# Output of a DFT surrogate (not calculations)

ML-r2SCAN+rVV10 run on Mn4Cu2Pb9Br8Cl16 (C2/m) finished: mean atomic volume = 27.1 Å^3/atom
ML-HSE06 + spin-orbit coupling run on aluminum phosphide/In0.375Al0.125Ga0.5As heterojunction grown on GaAs(001) finished: estimated bandgap of AlP = 1.87 eV
ML-r2SCAN+U run on VAs2O6 (P1), at 300 K finished: ω at 50% κph accumulation = 57.6 1/cm
ML-r2SCAN+rVV10 run on Tl3PmS3 (thallium promethium sulfide) (P2_1/m) (remark: 4f moments left out) finished: net magnetization = 0.000 μB/atom